Estimates for ideal, clean interfaces

ML-r2SCAN+rVV10 run on MgCl₂(0001) with a Cu₃AsS₄(010) overlayer finished: work of separation = 0.2 J m-2
ML-r2SCAN+rVV10 run on AlGaN₂(010) [wurtzite (10-10)] with a RbTmS₂(10-11) overlayer finished: work of separation = 0.8 J m-2
ML-r2SCAN+rVV10 run on P63/mmc Ho(10-10) on I4/mcm CuAl2(101) finished: work of separation = 2.9 J m-2
ML-r2SCAN+rVV10 run on SnO₂(101) with a Zr₃O(0001) overlayer (remark: this method failed a lab check: work of separation) finished: work of separation = 6.3 J m-2
ML-r2SCAN+rVV10 run on LaGaO₃(010)/Cu(001) interface (remark: this method failed a lab check: a work of adhesion's change between two substrates) finished: work of separation = 1.9 J m-2
ML-r2SCAN+rVV10 run on Nb₃B₂(111) with a FeSn(10-10) overlayer finished: work of separation = 3.8 J m-2
ML-r2SCAN+rVV10 run on P6/mmm AlB2(0001) on P-62m SrP(10-10) (remark: this method failed a lab check: work of separation) finished: work of separation = 1.7 J m-2
ML-r2SCAN+rVV10 run on InNbO₄(010) with a LiTa₃O₈(010) overlayer finished: work of separation = 1.8 J m-2
ML-r2SCAN+rVV10 run on P63/mmc Sm(0001) on P42/mnm MgF2(100) (remark: this method failed a lab check: work of separation) finished: work of separation = 0.7 J m-2
ML-r2SCAN+rVV10 run on PdTe₂(0001) with a ZrSi₂(010) overlayer finished: work of separation = 2.4 J m-2
ML-r2SCAN+rVV10 run on C-type Pr₂O₃(100) with a V₃Sn(100) overlayer (remark: this method failed a lab check: work of separation) finished: work of separation = 2 J m-2
ML-r2SCAN+rVV10 run on CaO(100) with a ZrRu(110) overlayer (remark: this method failed a lab check: work of separation) finished: work of separation = 1.2 J m-2